Machine-learning estimates, not calculations

compound, case, functional, result
wurtzite GaN, nearest-neighbour configuration of the Na_Ga substitutional defect and one Te atom in place of a host N atom, surrogate HSE06, binding energy for all-neutral constituents 4.6 eV
corundum (Al2O3), Ca replacing an Al atom paired with interstitial Co, ML-predicted HSE06, equilibrium binding energy at the valence band's top -0.18 eV
polar orthorhombic HfO2, B_Hf-Mg_Hf complex, estimated HSE06, binding energy associated with B_Hf(0) + Mg_Hf(0) → B_Hf–Mg_Hf(0) 1.63 eV